Predictions of a model fitted to DFT for materials that may not exist (not simulated directly)

Calculations on V on Sn's site in In4SnS4 (Pa-3) with an ML model of the study of a defect (r²SCAN, against HSE06's band edges, with one trapped carrier's self-interaction removed) (remark: further charges may be stable) yield a formation energy of the defect with the Fermi level at mid-gap, under growth conditions that favour it of 2.0 eV.
With ML-r²SCAN with HSE06 band edges, we obtain for a Se vacancy defect (Vac_{Se}) in ScSe2 (#12) (at the allowed chemical potentials that minimize its formation energy) (remark: further charges may be stable) a ΔH_f (E_F = E_VBM + E_g/2) of 0.7 eV.
With ML-r²SCAN with HSE06 band edges, we obtain for Be on B's site in Ag2InBTe4 (I-4) (in the growth that favours it most) (remark: further charges may be stable) a ΔH_f (E_F = E_VBM + E_g/2) of -0.2 eV.
With ML-r²SCAN with HSE06 band edges, we obtain for an O vacancy defect (Vac_{O}) in SrGa4O7 (#31) (at the allowed chemical potentials that minimize its formation energy) (remark: further charges may be stable) a ΔH_f (E_F = E_VBM + E_g/2) of -0.3 eV.
With an ML model of the study of a defect (r²SCAN, against HSE06's band edges), we obtain for N at an interstitial site (N_{i}) in Eu4HfZn2S4Br6O (#12) (remark: further charges may be stable) a formation energy of the defect with the Fermi level at mid-gap, under growth conditions that favour it of 2.6 eV.
With ML-r²SCAN with HSE06 band edges, we obtain for H at an interstitial site (H_{i}) in Cu2Al2TeSe3 (#5) (at the allowed chemical potentials that minimize its formation energy) (remark: further charges may be stable) a ΔH_f (E_F = E_VBM + E_g/2) of 1.6 eV.
Calculations on Te on I's site in GeI2 (Fddd) with an ML model of the study of a defect (r²SCAN+rVV10, against HSE06's band edges, with one trapped carrier's self-interaction removed) (remark: further charges may be stable) yield a formation energy of the defect with the Fermi level at mid-gap, under growth conditions that favour it of 0.1 eV.
Calculations on Ga on the Li site (Ga_{Li}) in Li3Ga3Te4Se2 (#5) (at the allowed chemical potentials that minimize its formation energy) with ML-r²SCAN+rVV10 with HSE06 band edges (remark: further charges may be stable) yield a ΔH_f (E_F = E_VBM + E_g/2) of 1.1 eV.
Calculations on N on S's site in CsSmSiS4 (P212121) (in the growth that favours it most) with ML-r²SCAN+rVV10 with HSE06 band edges (remark: further charges may be stable) yield a ΔH_f (E_F = E_VBM + E_g/2) of 1.9 eV.
With ML-r²SCAN+rVV10 with HSE06 band edges, we obtain for a Li atom occupying a Gd lattice site (Li_{Gd}) in Cs2GdYS4 (#38) (at the allowed chemical potentials that minimize its formation energy) (remark: further charges may be stable) a ΔH_f (E_F = E_VBM + E_g/2) of 0.9 eV.
With an ML model of the study of a defect (r²SCAN, against HSE06's band edges), we obtain for Be on Si's site in C8H24InPSi2 (P-1) (remark: further charges may be stable) a formation energy of the defect with the Fermi level at mid-gap, under growth conditions that favour it of 2.0 eV.
With ML-r²SCAN with HSE06 band edges, we obtain for an O interstitial (O_{i}) in KSmO2 (#15) (at the allowed chemical potentials that minimize its formation energy) (remark: further charges may be stable) a ΔH_f (E_F = E_VBM + E_g/2) of 1.6 eV.
Calculations on H at an interstitial site (H_{i}) in Dy2SSe2 (#71) (at the allowed chemical potentials that minimize its formation energy) with ML-r²SCAN+rVV10 with HSE06 band edges (remark: further charges may be stable) yield a ΔH_f (E_F = E_VBM + E_g/2) of 1.3 eV.
Calculations on a N atom occupying an O lattice site (N_{O}) in Bi2O3 (#14) (at the allowed chemical potentials that minimize its formation energy) with ML-r²SCAN with HSE06 band edges (remark: further charges may be stable) yield a ΔH_f (E_F = E_VBM + E_g/2) of 2.6 eV.
With ML-r²SCAN with HSE06 band edges, we obtain for a S vacancy defect (Vac_{S}) in Cd16O3S13 (#115) (at the allowed chemical potentials that minimize its formation energy) (remark: further charges may be stable) a ΔH_f (E_F = E_VBM + E_g/2) of 0.0 eV.
Calculations on interstitial Zn in CsCaDySe3 (P21/c) (in the growth that favours it most) with ML-r²SCAN+rVV10 with HSE06 band edges (remark: further charges may be stable) yield a ΔH_f (E_F = E_VBM + E_g/2) of 1.8 eV.